Compound	Space group	System	Functional	Remark	Result
Ga₃Se₂SI₃	P4₂/mcm	-	ML-HSE06	-	estimated band gap 2.2 eV
SnP₂Se₆	R3	vanadium-on-P substitution	ML-r2SCAN+rVV10 with HSE06 band edges	further charges may be stable	transition level above valence band (0/-1) 1.1 eV
BaCd2P2	P-3m1	-	ML-r2SCAN and r2SCAN+rVV10	-	electronic permittivity 10
LaAlO₃–KNbO₃ heterointerface on a (001) KNbO₃ substrate	-	-	an ML model of a dielectric-dependent hybrid+SOC	this method failed a lab check	electron barrier from the first layer into the second -2.3 eV
Li₂InAlTe₄	I4̄	Te interstitial, growth conditions giving the lowest defect formation energy	ML-r2SCAN+rVV10 with HSE06 band edges	further charges may be stable	formation energy with Fermi level in mid gap 1.5 eV
a-Si-Mg-Sc-O-N (cation ratio Si:Mg:Sc = 68:21:11, N/(N+O) = 0.14)	-	-	ML-r²SCAN	a learned potential made the glass	formation energy -2.7 eV/atom
a-SiO₂/(W,Lu)Ox/a-HfO₂ (W:Lu = 75:25 in the interlayer)	-	-	ML-r²SCAN	a learned potential made the glass; this method failed a lab check; the HfO2 is largely crystalline	threshold shift -0.12 V
MgSb₂O₆(101) with a CoAl(110) overlayer	-	-	ML-r2SCAN+rVV10 with HSE06 band edges	this method failed a lab check	electron barrier 0.0 eV